Predictions of a model fitted to DFT for real and hypothetical materials (not simulated directly)

[ML-r2SCAN] crystalline Ta3NbN4 deposited on a-HfO2 (remark: a learned potential made the glass; this method failed a lab check): effective work function = 4.62 eV
[ML-r2SCAN] Al3Cu deposited on a-ZrO2 (remark: a learned potential made the glass; this method failed a lab check): effective work function = 3.62 eV
[ML-r2SCAN] Co3Hf on amorphous HfO2 (remark: a learned potential made the glass; this method failed a lab check): effective work function = 3.89 eV
[ML-r2SCAN] Lu3Si deposited on a-HfO2, with 4.5 interfacial O atoms per nm² (remark: a learned potential made the glass; this method failed a lab check): effective work function = 3.35 eV